crystal & theory & remark & ΔE_form [eV atom⁻¹] \\
\hline
glassy S0.58Ge0.25Te0.17 & ML-r2SCAN+D3 & a learned potential made the glass & -0.2 \\
glassy Te0.55Se0.31Al0.09Sb0.05 & ML-r2SCAN+D3 & a learned potential made the glass & -0.1 \\
amorphous Si69Mg23Y8 oxide & ML-DFT-r2SCAN & a learned potential made the glass & -3.0 \\
glassy Te0.8As0.11Si0.09 & ML-r2SCAN+D3 & a learned potential made the glass & 0.1 \\
glassy S0.73Ge0.16Sb0.11 & ML-r2SCAN+D3 & a learned potential made the glass & -0.2 \\
glassy Si0.73Al0.22Y0.05Ox & ML-DFT-r2SCAN & a learned potential made the glass & -3.0 \\
amorphous Se75Mg25 oxynitride with 18% N & ML-DFT-r2SCAN & a learned potential made the glass & -1.6 \\
glassy silicon scandium titanium tantalum oxynitride (Si0.72Sc0.14Ti0.08Ta0.06O1.042N0.612) & ML-DFT-r2SCAN & a learned potential made the glass & -2.3 \\
non-crystalline tellurium magnesium lanthanum oxynitride (Mg/(Te+Mg+La) = 0.13, La/(Te+Mg+La) = 0.08, N/(N+O) = 0.07) & ML-DFT-r2SCAN & a learned potential made the glass & -1.7 \\
amorphous Ti42Se42O16 oxide & ML-DFT-r2SCAN & a learned potential made the glass & -2.1 \\
amorphous Ge31Se45Te24 & ML-r2SCAN+D3 & a learned potential made the glass & -0.1 \\
glassy S0.59As0.31Se0.1 & ML-r2SCAN+D3 & a learned potential made the glass & 0.0 \\
amorphous Si87Sc13 oxynitride with 20% N & ML-DFT-r2SCAN & a learned potential made the glass & -2.6 \\
glassy S0.43Se0.36Si0.17Ga0.04 & ML-r2SCAN+D3 & a learned potential made the glass & -0.3 \\
glassy Te0.37Ge0.33Se0.3 & ML-r2SCAN+D3 & a learned potential made the glass & 0.0 \\
glassy strontium silicon oxynitride (Sr0.51Si0.49O1.065N0.283) & ML-DFT-r2SCAN & a learned potential made the glass & -2.7 \\
glassy Al0.48Si0.45Sr0.07Ox & ML-DFT-r2SCAN & a learned potential made the glass & -3.1 \\
glassy Ga0.46As0.44Te0.1 & ML-r2SCAN+D3 & a learned potential made the glass & -0.3 \\
glassy Te0.4As0.31Ge0.18Se0.11 & ML-r2SCAN+D3 & a learned potential made the glass & 0.1 \\
amorphous Ge96Sc4 oxide & ML-DFT-r2SCAN & a learned potential made the glass & -2.1 \\
glassy Ge0.77Sc0.23Ox & ML-DFT-r2SCAN & a learned potential made the glass & -2.4 \\
glassy silicon tantalum oxynitride (Si0.57Ta0.43O1.107N0.738) & ML-DFT-r2SCAN & a learned potential made the glass & -2.1 \\
amorphous Ga12Si23Te39Se26 & ML-r2SCAN+D3 & a learned potential made the glass & -0.2 \\
amorphous Sc88Sr12 oxynitride with 37% N & ML-DFT-r2SCAN & a learned potential made the glass & -2.6 \\
glassy Te0.7Se0.14Si0.12Ga0.04 & ML-r2SCAN+D3 & a learned potential made the glass & 0.0 \\
glassy Te0.87Si0.13 & ML-r2SCAN+D3 & a learned potential made the glass & 0.1 \\
glassy magnesium silicon strontium oxynitride (Mg0.6Si0.21Sr0.19O1.054N0.104) & ML-DFT-r2SCAN & a learned potential made the glass & -2.8 \\
glassy Se0.72Ge0.21Si0.07 & ML-r2SCAN+D3 & a learned potential made the glass & -0.2 \\
glassy Te0.65S0.22Sb0.13 & ML-r2SCAN+D3 & a learned potential made the glass & 0.0 \\
glassy silicon lanthanum oxynitride (Si0.67La0.33O1.289N0.364) & ML-DFT-r2SCAN & a learned potential made the glass & -2.8 \\
glassy Te0.53Sb0.28Ge0.14Se0.05 & ML-r2SCAN+D3 & a learned potential made the glass & 0.0 \\
amorphous Sn50Si42Sr8 oxide & ML-DFT-r2SCAN & a learned potential made the glass & -2.5 \\